Rough figures, taken from calculations and perturbed at random.

Entry for PtSTe/ZrS2 bilayer (remark: unreliable, as it has next to no gap; this method failed a lab check: barrier for holes): approximate r2SCAN+rVV10 with HSE06 band edges VBM of ZrS2 relative to PtSTe = -1.50 eV.
Note that the approximate DFT-r2SCAN metastable E(0/−) - E_VBM for the F-vacancy pair (F_O–V_Ti) in rutile TiO2 (P4_2/mnm) (remark: sensitive to the host's soft mode; the host may rearrange around F_O–v_Ti(0); F_O–v_Ti can rearrange into a lower defect) is about 0.6 eV.
Estimated Schottky barrier to the valence band for the YSb–AlN(10-10) interface (remark: this method failed its lab check) (approximate r2SCAN with HSE06 band edges): 3.24 eV.
With approximate r2SCAN+rVV10 with HSE06 band edges, the VBM of WTe2 relative to PtSTe for PtSTe/WTe2 bilayer (remark: this method failed a lab check: barrier for holes) is 0.28 eV.
If approximate DFT-HSE06 is used for the Cd-S pair (Cd_Ga–S_P) in GaP, the resulting pair binding energy (energy released on pairing) for neutral pair from neutral constituents is 3.5 eV.
Result for a pair made of a substitutional Cl impurity at the C site and a substitutional vanadium impurity at the Si site in 4H-SiC (P6_3mc), approximate DFT-r2SCAN level, E(0/−) - E_VBM: 2.4 eV.
Going by approximate DFT-r2SCAN, the Em along [0 0 1] for Fe_i diffusion in α-quartz SiO2 (P3_221, charge state +2, unpaired electrons: 4) should be about 0.3 eV.
Estimated energy of the highest saddle point for an impurity jump for migration of the Co_Ni–V_Ni pair in Ni (approximate DFT-r2SCAN): 0.9 eV.
For a system consisting of Hf on Al's site next to Si on Al's site in theta-Al2O3 (C2/m), the approximate DFT-HSE06 pair binding energy (energy released on pairing) for neutral pair from neutral constituents is 1.6 eV.
Within the approximate r2SCAN+rVV10 approximation, the ideal work of separation (W_sep) for Pm-3m TbZn(110) on Pnma SrY2O4(001) (remark: this method failed a lab check: work of separation) takes the value about 0.89 J/m2.
What does approximate DFT-r2SCAN give for the ΔE_seg (Si0.5Ge0.5 bulk → interface) of an interfacial Te_Ge or Te_Si defect in the Si0.5Ge0.5/Si(111) heterostructure (sheet concentration of 1.95×10¹⁴ atoms/cm²) (remark: the alloy is an ordered stand-in)? -0.07 eV.
For the Cu Σ11(113) GB with C segregated to interstitial site 1 in a 2× supercell, the segregation energy per point defect expected from approximate LDA (Quantum ESPRESSO, on a learned potential's structure, mesh ang: 48) is about -0.48 eV.
Going by approximate HSE06 + spin-orbit coupling, the energy change on segregation from the bulk for P for Si in plane 2 (site 1, with 3 Ge and 1 Si as neighbours) at a contact of amorphous Ni0.50(Si,Ge)0.50 on Si0.5Ge0.5, sample 4 should be about -1.24 eV.
The approximate DFT-HSE06 metastable E(+/0) - E_VBM for W on Hf's site next to interstitial O in monoclinic HfO2 (P21/c) is 1.6 eV.
